La6SbAs3O2 (space group C2/m) by ML-r2SCAN+rVV10 -> incompressibility 76 GPa